Machine-learning estimates for real and hypothetical materials (not first-principles results).

ML-HSE06 predicts that PbTiO3(100) (space group P21/m) (from the bulk band edges) has an ionization potential of 5.65 eV.
ML-HSE06 predicts that Ba3Na4Mg8CdCl28(001) (space group Imma) (from the bulk band edges) has an ionization potential of 8.19 eV.